According to ML-r²SCAN, the dysprosium ruthenium boride Dy2RuB6 [Pbam, No. 55] has a real part ε1 of the complex permittivity for 633 nm light of 15.0.